Approximate values from a learned model for real and hypothetical materials (not first-principles results).

an ML model of a dielectric-dependent hybrid + spin-orbit coupling run on interface of YInO3 with PbHf0.25Ti0.75O3, strained to YInO3 (001) (remark: this method failed a lab check) finished: conduction band offset of the second layer with respect to the first layer = -1.47 eV
ML-r2SCAN+rVV10 with HSE06 band edges run on TiAl(101) on Sr-ended SrSnO3(010) (orthorhombic perovskite structure) finished: n-type Schottky barrier = -0.21 eV